At the ML-r²SCAN+rVV10 with HSE06 band edges level, a film of Ibam Na3AgO2(110) on Pm-3m CsPbCl3(100) shows a valence-band offset (Na3AgO2 minus CsPbCl3) of 0.10 eV.
At the ML-HSE06 level, ZnAl2GeSe6 (space group P2) shows an estimated band-gap energy of 2.25 eV.